Neural-network predictions for materials that may not exist (not first-principles results):

With ML-r2SCAN+rVV10, we obtain for glassy Ba22Ge18.7O59.3 (remark: a learned potential made the glass) a density of 5.05 g/cm³.

Calculations on N substituting for O in AlGeO3 (space group P-31m) with ML-r2SCAN with HSE06 band edges (remark: further charges may be stable) yield a transition level above valence band (0/-1) of 2.49 eV.

With ML-DFT-r2SCAN, we obtain for amorphous Fe42B32Co26 (remark: a learned potential made the glass) a density of 7.44 g/cm³.

With ML-r2SCAN on a learned potential's paths, we obtain for V_C migration in CaB2C6 (space group Amm2) (path: the easiest) a migration barrier of 1.67 eV.

Calculations on the (01-1) facet of Sc3AsSe6 (space group P-1) with ML-r2SCAN+rVV10 yield an ionization potential of 5.76 eV.

Calculations on Ag2In2Ca5S9 (space group P-3m1) with ML-DFT-r2SCAN yield an electron effective mass of 0.257 m_e.

Calculations on amorphous Hf48Sr38Zr14 oxide with ML-r2SCAN+rVV10 (remark: a learned potential made the glass) yield a Young's modulus of 96 GPa.

Calculations on In (101)/Al-terminated LiAlO2 (101) with ML-r2SCAN+rVV10 (remark: this method failed a lab check) yield a work of separation of 0.91 J/m².

Calculations on monolayer Bi2Te3 on Nb(110) with ML-r2SCAN+rVV10 with HSE06 band edges (remark: this method failed a lab check) yield an electron barrier of -0.62 eV.

With ML-r2SCANh, we obtain for WAg2O4 (space group C2) a static dielectric constant of 12.1.

Calculations on Gd2Te2Se (space group P4/n) with ML-r2SCAN and HSE06 yield a static dielectric constant of 19.2.

Calculations on 1L GeS in contact with Ca2N with ML-r2SCAN+rVV10 with HSE06 band edges (remark: this method failed a lab check) yield an electron barrier of 0.94 eV.